Machine-learning estimates, not calculations

{"compound": "ZrMo2(100)/RbLaO2(0001)", "method": "ML-r²SCAN+rVV10", "remark": "this method failed a lab check: work of separation", "work of separation [J/m^2]": 0.5}
{"compound": "Ta3N5(110) with a Ti(0001) overlayer", "method": "ML-r²SCAN+rVV10", "remark": "this method failed its lab check", "work of separation [J/m^2]": 4.1}
{"compound": "PbTi3O7(001)/Sm2O2S(0001)", "method": "ML-r²SCAN+rVV10", "work of separation [J/m^2]": 1.9}
{"compound": "Fm-3m Th(100) on Fm-3m ErSb(100)", "method": "ML-r²SCAN+rVV10", "work of separation [J/m^2]": 1.9}
{"compound": "TiC(100)/Nb5Se4(110)", "method": "ML-r²SCAN+rVV10", "work of separation [J/m^2]": 1.2}
{"compound": "Pt2Si(101)/BeSiN2(010)", "method": "ML-r²SCAN+rVV10", "remark": "this method failed a lab check: work of separation", "work of separation [J/m^2]": 1.8}
{"compound": "Ta2GaC(0001)/PdTe2(0001)", "method": "ML-r²SCAN+rVV10", "work of separation [J/m^2]": 2.7}
{"compound": "CoB(001)/In(110)", "method": "ML-r²SCAN+rVV10", "work of separation [J/m^2]": 2.6}
{"compound": "BaGeO3(001)/LiRhO2(10-14)", "method": "ML-r²SCAN+rVV10", "work of separation [J/m^2]": 1.2}
{"compound": "NbRu(110)/HgCdTe2(001) [zincblende (100)]", "method": "ML-r²SCAN+rVV10", "remark": "this method failed a lab check: work of separation", "work of separation [J/m^2]": 2.1}
{"compound": "CoB(210)/NbAs(001)", "method": "ML-r²SCAN+rVV10", "work of separation [J/m^2]": 4.6}
{"compound": "Au(100)/AlN(10-10)", "method": "ML-r²SCAN+rVV10", "remark": "this method failed a lab check: work of separation", "work of separation [J/m^2]": 1.9}
{"compound": "Co2MnSi(111)/Ni3S2(10-11)", "method": "ML-r²SCAN+rVV10", "work of separation [J/m^2]": 2.8}
{"compound": "cubic SrZrO3(100)/KTaO3(110)", "method": "ML-r²SCAN+rVV10", "work of separation [J/m^2]": 1.1}
{"compound": "P63/mmc Tl(10-11) on R-3m TlBiTe2(01-12)", "method": "ML-r²SCAN+rVV10", "remark": "this method failed a lab check: work of separation", "work of separation [J/m^2]": 0.6}
{"compound": "I4/mmm MoSi2(110) on Pm-3m LaB6(111)", "method": "ML-r²SCAN+rVV10", "work of separation [J/m^2]": 2.3}